# Values estimated by a neural network for known or invented materials (not calculations)

Formula; Space group; Case; Theory; Remark; Result
monolayer WSSe (S side down) on NbSe2; -; -; ML-r²SCAN+rVV10 with HSE06 band edges; this method failed a lab check; Schottky barrier height for electrons 1.5 eV
MnNi2PdPt; P21/m; (001) surface; ML-r2SCAN; -; work function 4.8 eV
ML ZrNCl/Sn(101) interface; -; -; ML-r²SCAN+rVV10; -; unrelaxed work of adhesion 0.3 J/m2
CsSc3Te5; I41md; -; ML-r²SCAN+rVV10, quasi-harmonic to first order; -; r²SCAN orientation-averaged coefficient of linear thermal expansion at room temperature 15 10⁻⁶/K
Bi5As3S3; Pmm2; vacancy on the S sublattice (V_S); ML-DD-RSH-CAM; further charges may be stable; (1−/0) acceptor level above the valence band 0.5 eV
Ni on top of β-Ga2O3(001); -; -; ML-r²SCAN with HSE06 band edges; this method failed a lab check; Schottky barrier height for electrons 1.1 eV
Pnma Sb2S3(101) on F-43m GaP(110); -; -; ML-r²SCAN+rVV10 with HSE06 band edges; -; valence band step from the substrate to the film -0.6 eV
amorphous Zr69Ti11Mg20; -; -; ML-r2SCAN; a learned potential made the glass; mass per unit volume 5.4 g/cm³